Compound	Theory	Result
R-3m PtCoO2(01-12) on Fm-3m TaN(100)	ML-r2SCAN+rVV10	ΔΦ (PtCoO₂ relative to TaN) 2.00 eV
R-3 Pd20Te7(10-11) on P-3m1 TiTe2(0001)	ML-r2SCAN+rVV10	ΔΦ (Pd₂₀Te₇ relative to TiTe₂) -0.29 eV
I41/amd Sn(101) on Fm-3m Au(100)	ML-r2SCAN+rVV10	ΔΦ (Sn relative to Au) -0.91 eV
P42/mnm TaO2(100) on Ccce AuSn4(001)	ML-r2SCAN+rVV10	ΔΦ (TaO₂ relative to AuSn₄) 0.31 eV
hexagonal WC(101̄0)/rhombohedral Bi₄Se₃(0001) interface	ML-r2SCAN+rVV10	ΔΦ (WC relative to Bi₄Se₃) 1.09 eV
tetragonal In(101)/cubic YMg(100) interface	ML-r2SCAN+rVV10	ΔΦ (In relative to YMg) 1.01 eV
orthorhombic CuTe(001)/cubic NdS(100) interface	ML-r2SCAN+rVV10	ΔΦ (CuTe relative to NdS) 2.36 eV
orthorhombic YSi(010)/hexagonal V₂AlC(0001) interface	ML-r2SCAN+rVV10	ΔΦ (YSi relative to V₂AlC) -2.29 eV
cubic Au(111)/cubic LaBi(100) interface	ML-r2SCAN+rVV10	ΔΦ (Au relative to LaBi) 1.44 eV
cubic Au(100)/hexagonal WB₂(101̄2) interface	ML-r2SCAN+rVV10	ΔΦ (Au relative to WB₂) 0.35 eV
trigonal TiSe₂(0001)/cubic TmAu(110) interface	ML-r2SCAN+rVV10	ΔΦ (TiSe₂ relative to TmAu) 2.01 eV
tetragonal FePt(001)/tetragonal WSi₂(110) interface	ML-r2SCAN+rVV10	ΔΦ (FePt relative to WSi₂) 0.30 eV